Calculated results with some random noise added

Formula & Case & Functional & Remark & Result \\
\hline
alpha-Al2O3 & C_Al-Mg_Al complex & approximate HSE06 & C_Al–Mg_Al(-6) can rearrange into a lower defect; C_Al–Mg_Al(-6) has rearranged away from the named sites; the host may rearrange around C_Al–Mg_Al(-6); some electrons of C_Al–Mg_Al(-6) may be the host's own; C_Al–Mg_Al(-6) may not be converged; the host may rearrange around C_Al(-3) & pair binding energy for a Fermi level at the conduction band's bottom -0.05 eV \\
monoclinic HfO2 & In-on-Hf substitution and a single Al atom replacing Hf on neighbouring sites & approximate HSE06 & the host may rearrange around Al_Hf–In_Hf(0) & neutral binding energy 1.8 eV \\